Machine-learning estimates, not calculations

## cubic InP in F-43m, Cl_P-Sr_In complex
ML-estimated HSE06 results
binding energy evaluated at the valence band's top: 1.05 eV

## 4H-SiC, complex of magnesium substituting for carbon and a nickel atom occupying a silicon site
ML-estimated HSE06 results
binding energy (positive if they attract) (Mg_C(+2) + Ni_Si(0) → Mg_C–Ni_Si(+2)): 2.42 eV

## silicon, interstitial Fe next to interstitial Si
surrogate HSE06 results
energy released by the reaction Fe_i(0) + Si_i(-1) → Fe_i–Si_i(-1): 1.55 eV

## InGaZnO4 in P2/m, Sc_In-Sn_In complex, an ordered alloy
ML-predicted HSE06 results
binding energy of the +1 complex: 0.02 eV